Estimated by a model fitted to DFT

| Formula | Symmetry | System | Theory | Pair binding energy (positive = bound) for Ta_Zn^3+ + Zr_Zn^2+ ⇌ (Ta_Zn–Zr_Zn)^5+ [eV] |
|---|---|---|---|---|
| wurtzite ZnO | P63mc | nearest-neighbor Zr_Zn–Ta_Zn pair | ML-predicted HSE06 | -2.22 |